Cd₂SbAs₃ (No. 5), Sb monovacancy (VSb), under the most favorable growth conditions for the defect
functional: ML-r2SCAN with HSE06 band edges
remark: further charges may be stable
formation energy for EF in the middle of the band gap: 1.42 eV

C4H6ZnN3 (I-42d), N vacancy
functional: ML-r2SCAN+rVV10 with HSE06 band edges
remark: further charges may be stable
(0/+1) CTL above the VBM: 2.21 eV

Mo(H) alloy at 750 K
functional: ML-r²SCAN
Gibbs energy of GB segregation: -0.82 eV

Hf₆FeGa₂ (101̄0) (No. 189)
functional: ML-r²SCAN
specific surface energy: 1.88 J/m²

a-Sb-Nb (46 at.% Nb, balance Sb)
functional: ML-r2SCAN+rVV10
remark: a learned potential made the glass
mass density: 7.30 g/cm^3

LuAsW₂C₃ (101̄) (No. 12)
functional: ML-r²SCAN
specific surface energy: 1.04 J/m²

CrRb₂(TaO₄)₃ (No. 15)
functional: ML-r2SCAN+U
electron band mass: 6.1 m0

La₄MoWO₁₂ (No. 148), neutral La monovacancy (VLa), La-rich growth conditions
functional: ML-r²SCAN
formation enthalpy: 12.21 eV

Mg14ScBeAl4 (Immm)
functional: ML-r²SCAN
E_form: 0.01 eV per atom

rhombohedral BaTiO₃(112̄0)/Zn₃P₂(101)
functional: ML-r2SCAN+rVV10 with HSE06 band edges
ΔEv (film relative to the substrate): -3.44 eV

W₄Si₈Al₁₆F (No. 189)
functional: ML-r²SCAN
modulus of rigidity: 78 GPa

a-Si₀.₄₄₂C₀.₂₉₉N₀.₂₆:H (23 at.% H, ρ = 2.212 g/cm³)
functional: ML-r²SCAN
remark: a learned potential made the glass
ε(0): 7.00

Ba(BrO₃)₂ (No. 15)
functional: ML-r²SCAN
predicted band gap: 4.76 eV

RbCuSiSe₃ (No. 9)
functional: ML-r2SCAN+rVV10
average lattice thermal conductivity κL at room temperature without isotope scattering (Boltzmann transport equation, r2SCAN): 0.63 W/m·K

Bi₂Se₃ monolayer/Nb₂CS₂
functional: ML-r2SCAN+rVV10 with HSE06 band edges
remark: this method failed a lab check
n-SBH: 0.17 eV

Ba₂Sr₃Ca₆NbF₂₆ (No. 6)
functional: ML-r²SCAN
remark: without LO-TO splitting
highest Γ-point phonon frequency: 505 1/cm